An antimony atom occupying a tin lattice site in tin disulfide (SnS2) (R-3m) (growth conditions most conducive to defect formation) was studied in ML-r2SCAN+rVV10 with HSE06 band edges (remark: further charges may be stable), where its formation energy with Fermi level at valence band top (charge +1) equals -0.93 eV.